Crystal	Space group	Functional	Elastic modulus c44 [GPa]
C12H14Cl4Br4O2Pt	P-1	ML-r²SCAN+rVV10	7.2
SePd2Si2	I4/mmm	ML-r2SCAN meta-GGA	28.3
NaPtGaO4	Imma	ML-r2SCAN meta-GGA	66.1
Pd2HfSi	Cmcm	ML-r2SCAN meta-GGA	83.1
Sr4La5Zr15Al16	P-31m	ML-r2SCAN meta-GGA	36.0
AgMgGe2O6	C2/c	ML-r2SCAN meta-GGA	50.9
Zr5TiSb4Rh	Fddd	ML-r2SCAN meta-GGA	48.6
NdTa7O19	P-6c2	ML-r2SCAN meta-GGA	66.2
La3Cu6Ni5O14	Immm	ML-r²SCAN+U	43.9
CaAg4Au5	P4/mmm	ML-r2SCAN meta-GGA	32.3
Ti3Si4Ge4Ir3	P4/mbm	ML-r2SCAN meta-GGA	78.0
La2Ni3Rh3	Pmmm	ML-r2SCAN meta-GGA	54.0
CoGa4	Cmmm	ML-r2SCAN meta-GGA	44.3
Re15B6Ru11Pt2Rh14	P-1	ML-r2SCAN meta-GGA	189.4
CsMn2Br3	Cmcm	ML-r²SCAN+rVV10	8.4
Ga2S3	I4_1md	ML-r²SCAN+rVV10	22.7
ZnCdHg2Te4	I4_1cd	ML-r2SCAN meta-GGA	18.6
Y5SnTe4	I4/m	ML-r2SCAN meta-GGA	15.4
AcSnSb11As2	P3m1	ML-r²SCAN+rVV10	29.1
Sc6RhIn2	P-62m	ML-r2SCAN meta-GGA	43.7
Sc3Co4Al	Pmmm	ML-r2SCAN meta-GGA	73.3
Ti3Zn10Cu5Ni6P12	Immm	ML-r2SCAN meta-GGA	48.1
Sr2TeS	P6_3/mmc	ML-r²SCAN+rVV10	35.3
Dy2OsB6	Pbam	ML-r2SCAN meta-GGA	205.3
Ag3TaSe4	P-43m	ML-r2SCAN meta-GGA	6.1
Sr2Mg15Al2	R-3m	ML-r2SCAN meta-GGA	29.5
OTe2S	Cmcm	ML-r²SCAN+rVV10	6.0
Mg2RhTaO6	Im-3m	ML-r2SCAN meta-GGA	69.8
Sr2Sc9In10Ni3Au7	I-4m2	ML-r2SCAN meta-GGA	44.6
Ca2Y6MnAl3Cu2Ni	I4/mmm	ML-r2SCAN meta-GGA	35.0
C13H11ClAgN3	Cmc2_1	ML-r²SCAN+rVV10	3.3
Zr6Sc9Ni2Se14	R-3	ML-r2SCAN meta-GGA	59.6